Estimated by a model fitted to DFT

Compound & Functional & Remark & Ideal work of separation [J m⁻²] \\
\hline
Fm-3m Pt(111) on R-3m AgScO2(0001) & estimated r2SCAN+rVV10 & this method failed a lab check: work of separation & 1.91 \\
fcc gold (100)/MAX-phase Zr$_{2}$InN (0001) & estimated r2SCAN+rVV10 & - & 4.14 \\